Estimated by a model fitted to DFT

1. zinc-blende ZnS, interstitial Zr atom in charge state +4: ML-predicted r2SCAN migration barrier 1.77 eV
2. monoclinic HfO2 (space group P21/c), complex of a Cd atom occupying a Hf site and Lu substituting for Hf: surrogate HSE06 (remark: shallow levels aren't counted) transition level below conduction band (+1/0) 5.39 eV